| crystal | method | interface energy [J/m2] |
|---|---|---|
| YIr2 on ZnS(110) | ML-r2SCAN meta-GGA | 0.02 |
| ZnO(10-10)–Ti3SiC2 interface | ML-r2SCAN meta-GGA | -3.10 |
| ScIn3 on 3C-SiC(001) | ML-r2SCAN meta-GGA | 1.69 |
| LaNi3 on Ga2AsP(001) | ML-r2SCAN meta-GGA | -1.19 |
| 4H-SiC(000-1)–Mo2N interface | ML-r2SCAN meta-GGA | 1.10 |
| Ge(100)–FeCo2Si interface | ML-r2SCAN meta-GGA | 2.15 |
| Ga2AsSb(001)–TiRe interface | ML-r2SCAN meta-GGA | 0.38 |
| AlP(001)–Mo2B interface | ML-r2SCAN meta-GGA | 1.60 |
| MoN on InP(001) | ML-r2SCAN meta-GGA | -2.30 |
| InAs(110)–ZrNi interface | ML-r2SCAN meta-GGA | -0.14 |
| ZnSe(001)–Ni5Ga3 interface | ML-r2SCAN meta-GGA | 1.19 |
| F-terminated diamond(110)–TiS interface | ML-r2SCAN meta-GGA | -4.14 |
| Ge(111)–Lu5Si3 interface | ML-r2SCAN meta-GGA | -0.07 |
| Si(111)–RhO2 interface, with interfacial Zn | ML-r2SCAN meta-GGA | -5.77 |
| AlGaN2(0001)–TaB2 interface | ML-r2SCAN meta-GGA | -0.12 |
| NiB on CdSe(0001) | ML-r2SCAN meta-GGA | 1.07 |
| InGaP2(110)–YIr2 interface | ML-r2SCAN meta-GGA | 0.19 |
| YC2 on Cd2SeTe(001) | ML-r2SCAN meta-GGA | -0.87 |
| RhO2 on 4H-SiC(0001) | ML-r2SCAN meta-GGA | -4.72 |
| TaPt2 on In2AsP(001) | ML-r2SCAN meta-GGA | 0.97 |
| InP(110)–Tb interface | ML-r2SCAN meta-GGA | -3.73 |
| Na on InGaAs2(001) | ML-r2SCAN meta-GGA | -0.86 |
| ZnS(110)–IrGe interface | ML-r2SCAN meta-GGA | 1.32 |
| α-Ga2O3(0001)–NbGa3 interface | ML-r2SCAN meta-GGA | 1.25 |
| H-terminated diamond(111)–TiNi2Ga interface | ML-r2SCAN meta-GGA | 0.58 |
| TiIr on CdTe(001) | ML-r2SCAN meta-GGA | 0.81 |
| CdSe(000-1)–Ti5Ge3 interface | ML-r2SCAN meta-GGA | -0.07 |
| AlGaSb2(001)–TiCu2Al interface | ML-r2SCAN meta-GGA | 0.99 |
| V2B3 on Si(111), with segregated Ti | ML-r2SCAN meta-GGA | 1.12 |
| CdS(0001)–TaRu interface | ML-r2SCAN meta-GGA | 0.21 |
| SiGe(110)–MgPd interface | ML-r2SCAN meta-GGA | 0.58 |
| H-terminated diamond(111)–HfGe interface | ML-r2SCAN meta-GGA | 0.54 |